Estimated by a model fitted to DFT

At the ML-predicted r2SCAN level, the Mg interstitial carrying total charge +2 in ZrO2 (tetragonal) shows a rate-limiting migration barrier of 2.11 eV.

According to estimated r2SCAN, vacancy-mediated iron diffusion in SiC (space group P63mc) (4H, on Si's site, paired with a vacancy of Si, charge -2) has an energy barrier for diffusion (excluding formation) of 3.6 eV.

At the surrogate HSE06 level, mobile interstitial Ti with charge +2 in BeO (space group P63mc) (wurtzite) shows a rate-limiting migration barrier of 1.28 eV.

According to ML-r2SCAN, Se_i carrying total charge +4 in HfSiO4 (zircon-type) has a migration energy of 1.75 eV.